Learned estimates of DFT results for known or invented materials

At the ML-DFT-r2SCAN level, the (0001) facet of TiSb (P6₃/mmc, No. 194) shows a workfunction of 4.31 eV. At the ML-DFT-PBEsol level, Mn3Ni3Al2 (R3m) shows a resistivity ρ at 300 K of 41.4 micro-ohm cm. At the ML-DD-r2SCANH level, YGaO3 (Pnma) shows a predicted VBM–CBM gap of 6.99 eV. According to ML-DFT-r2SCAN, Li₂CdCl₄ (P4₁22, No. 91) has an effective mass of electrons of 0.51 mₑ. According to ML-DFT-r2SCAN, the amorphous SiO₂/HfO₂ interface modified by an oxide layer of 75 at.% Ga and 25 at.% In on a cation basis (remark: a learned potential made the glass; this method failed a lab check; the HfO2 is largely crystalline) has a V_t shift of 0.047 V. At the ML-r2SCAN+U level, Mg₁₄MnSbO₁₆ (P4/mmm, No. 123) shows an effective mass of electrons of 0.47 mₑ. According to ML-r2SCAN+rVV10 with HSE06 band edges, monolayer Bi2Se3 on 1T-TaS2 (remark: this method failed a lab check) has a Φ_Bn of -0.20 eV. At the ML-r2SCAN+rVV10 level, amorphous Si58Zr29Mo13 oxide (remark: a learned potential made the glass) shows a formation energy per atom (E_form) of -3.05 eV/atom. At the ML-DFT-HSE06 level, the (001) facet of Mg₂AuGaSe₄ (I-42m, No. 121) (from the bulk band edges) shows a valence band maximum below the vacuum level of 6.98 eV. According to ML-HSE06+SOC, the Al₀.₆₈₇₅Ga₀.₃₁₂₅P/Si₀.₁₅₆₂₅Ge₀.₈₄₃₇₅ interface (substrate: Ge(110)) (remark: this method failed a lab check) has a conduction-band offset (Si₀.₁₅₆₂₅Ge₀.₈₄₃₇₅ minus Al₀.₆₈₇₅Ga₀.₃₁₂₅P) of 0.09 eV. According to ML-DFT-HSE06, InSnVCl₆ (P312, No. 149) has a predicted VBM–CBM gap of 1.27 eV. At the ML-DFT-r2SCAN level, a-Si₂₀.₇Mg₁₁.₃La₈.₅O₄₇.₆N₁₁.₉ (remark: a learned potential made the glass) shows a formation energy per atom (ΔE_f) of -2.72 eV/atom. At the ML-r2SCAN+rVV10 level, Li(110) on HfSi2(111) (C49 structure) (remark: this method failed a lab check) shows a separation work of 1.84 J/m2. At the ML-r2SCAN+rVV10 level, TlYO₂(OH)₂ (I-4m2, No. 119) shows a K_0 of 115 GPa. At the ML-DFT-HSE06 level, Ga₂GeS₄ (C2/m, No. 12) shows a predicted VBM–CBM gap of 1.06 eV. At the ML-DFT-r2SCAN level, Zr₃BiTe (P2₁/m, No. 11) shows a K_0 of 84 GPa. At the ML-DFT-r2SCAN level, amorphous Sn33Si24W23Nb20 oxide (remark: a learned potential made the glass) shows a dielectric constant κ (static) of 10.2. At the ML-DFT-r2SCAN level, the (110) surface of YHfAlSi2 (Imm2) shows a workfunction of 4.09 eV. According to ML-DFT-r2SCAN, Y₄Re₆O₁₉ (I23, No. 197) has a shear modulus G of 62 GPa. According to ML-DFT-r2SCAN, the amorphous SiO₂/HfO₂ interface modified by an oxide layer of 75 at.% Tc and 25 at.% C on a cation basis (remark: a learned potential made the glass; this method failed a lab check; the HfO2 is largely crystalline) has a V_t shift of -0.269 V. According to ML-r2SCAN+rVV10 with HSE06 band edges, Fm-3m Co2MnSi(110) on Pm-3m RbCaF3(110), fit 2 (remark: this method failed a lab check) has a Φ_Bn of 2.84 eV. According to ML-DFT-HSE06, Ca₃MgPd₂Rh₂N₂ (P23, No. 195) has a predicted VBM–CBM gap of 0.00 eV. According to ML-r2SCAN with HSE06 band edges, NbH2 on Si(110), with segregated Y (remark: this method failed a lab check) has a Φ_Bn of 0.30 eV. At the ML-r2SCAN+rVV10 level, Cr(110) on Sr-ended SrSnO3(010) (orthorhombic perovskite structure) (remark: this method failed a lab check) shows a separation work of 1.22 J/m2. At the ML-DFT-r2SCAN level, UCo₁₄Si₇O₃₁ (I-42d, No. 122) shows a valence-band hole effective mass of 18.4 mₑ. At the ML-DFT-r2SCAN level, an isolated Zn impurity in beta-Co shows a ΔH_sol (elemental solute reference) of 0.06 eV. At the ML model of a dielectric-dependent hybrid+SOC level, the Ba₀.₅Pb₀.₅HfO₃/Y₀.₅Bi₀.₅ScO₃ interface (substrate: Sr₀.₅Pb₀.₅Hf₀.₇₅Sn₀.₂₅O₃(001)) (remark: this method failed a lab check) shows a valence-band offset (Ba₀.₅Pb₀.₅HfO₃ minus Y₀.₅Bi₀.₅ScO₃) of -0.34 eV. According to ML-DFT-r2SCAN, a-Hf₁₉Al₁₃.₄Zr₈.₁O₂₉.₇N₂₉.₇ (remark: a learned potential made the glass) has a dielectric constant κ (static) of 20.9. According to ML-r2SCAN+U, Co(SO₄)F (P-1, No. 2) has an effective mass of electrons of 10.6 mₑ. At the ML-r2SCAN+rVV10 level, NbOF₃ (Aem2, No. 39) shows an effective mass of electrons of 0.81 mₑ. At the ML-DFT-r2SCAN level, Sr₃CaTlBi₄B₃O₁₆ (P-1, No. 2) shows a mean linear CTE at 300 K of 10.4 ppm/K. At the ML-DFT-r2SCAN level, B₃O₄I (P2₁2₁2₁, No. 19) (remark: without LO-TO splitting) shows a highest optical phonon frequency at Γ of 1570 1/cm.